Surrogate-model predictions

Compound	Symmetry	Case	Functional	Binding energy (positive if they attract) (Ag_Al(+1) + Na_i(+1) → Ag_Al–Na_i(+2)) [eV]
α-Al2O3	R-3c	Ag on Al's site next to interstitial Na	estimated HSE06 hybrid DFT	0.09